Estimated by a model fitted to DFT

Crystal  Space group  Case  Functional  Remark  Result
HfO2  Pca21, #29  F at the O position paired with S at the O position  ML-predicted HSE06  shallow levels aren't counted  transition level above valence band (-1/-3) 5.82 eV
wurtzite AlN  P63mc, #186  As at the Al position paired with Ga at the Al position  ML-predicted HSE06  shallow levels aren't counted  transition level above valence band (0/-2) 4.98 eV
α-quartz SiO2  -  Sr at the Si position paired with interstitial N  ML-estimated HSE06  shallow levels aren't counted  transition level above valence band (+3/+2) 0.21 eV
4H-SiC  -  Sn at the Si position paired with interstitial H  ML-predicted HSE06  shallow levels aren't counted  transition level above valence band (+1/-1) 1.81 eV
wurtzite GaN  P63mc  As on Ga's site next to Y on Ga's site  ML-HSE06  shallow levels aren't counted  transition level above valence band (+2/0) 2.44 eV
corundum (Al2O3)  -  Fe at the Al position paired with N at the O position  ML-predicted HSE06  shallow levels aren't counted  transition level above valence band (0/-1) 3.03 eV